- Na7NbO18P4Sn (R3c): ML-r²SCAN average electron effective mass 5.2 m0
- KMgSbTe3 (P21/m): ML-HSE06 with spin-orbit coupling where it matters, over all directions average electron effective mass 0.30 m0
- (Ge2H10N2)(Ge4H2O4) (P-1): ML-r2SCAN+rVV10 average electron effective mass 0.79 m0
- As6O25Si5 (R-3): ML-r²SCAN average electron effective mass 0.59 m0
- TlSnHF6 (P1): ML-r²SCAN average electron effective mass 0.92 m0
- Ag4Hf2O10SiZr (R-3): ML-r²SCAN average electron effective mass 0.46 m0
- AgBaBr6KPb (Amm2): ML-r2SCAN+rVV10 average electron effective mass 0.58 m0
- F8Mg3Na2 (C2): ML-r²SCAN average electron effective mass 0.58 m0
- Bi6Na4O27Pb2Si6 (P21): ML-r²SCAN average electron effective mass 1.22 m0
- AgTlS (P3m1): ML-r2SCAN+rVV10 average electron effective mass 0.35 m0
- BaN3NbSn (P4/nmm): ML-r²SCAN average electron effective mass 0.41 m0
- I2LiRb (Cmcm): ML-r2SCAN+rVV10 average electron effective mass 0.34 m0
- AcO8Rb3V2 (P-3m1): ML-r²SCAN average electron effective mass 2.22 m0
- BaCaS4Sr2 (P2/m): ML-r2SCAN+rVV10 average electron effective mass 0.45 m0
- O6Ru2Ti (P42/mnm): ML-r²SCAN average electron effective mass 1.91 m0
- CaSnO3 (R-3): ML-r²SCAN average electron effective mass 0.39 m0
- C7H10AlO6P (P-1): ML-r2SCAN+rVV10 average electron effective mass 5.1 m0
- W2O2(MoO4) (C2/m): ML-r2SCAN+U average electron effective mass 1.14 m0
- CsF6Mo (Immm): ML-r2SCAN+U average electron effective mass 19.1 m0
- BiCa3P (R-3c): ML-r2SCAN+rVV10 average electron effective mass 0.209 m0
- BiCl8RbSn2 (P-1): ML-r2SCAN+rVV10 average electron effective mass 1.00 m0
- CdKPrTe3 (Cmcm): ML-r2SCAN+rVV10 average electron effective mass 0.57 m0
- Br9In2Rb3U (C2/c): ML-r2SCAN+rVV10 average electron effective mass 16.8 m0
- BiBr6NaPb (P-31c): ML-r2SCAN+rVV10 average electron effective mass 0.74 m0
- C20H15N3O2 (P-1): ML-r2SCAN+rVV10 average electron effective mass 7.1 m0
- Cs2Rh2S9Sn (C2/m): ML-r2SCAN+rVV10 average electron effective mass 1.81 m0
- C12H16FBaO4 (P-1): ML-r2SCAN+rVV10 average electron effective mass 7.7 m0
- F2In (I4/mmm): ML-r²SCAN average electron effective mass 0.55 m0
- Cs2TlLiBr6 (Fm-3m): ML-r2SCAN+rVV10 average electron effective mass 0.31 m0
- CsMgO4Te (P31m): ML-r2SCAN+U average electron effective mass 1.25 m0
- LiO6OsSr3 (R-3c): ML-r²SCAN average electron effective mass 5.1 m0
- HfO9Sr3V2 (C2): ML-r2SCAN+U average electron effective mass 1.32 m0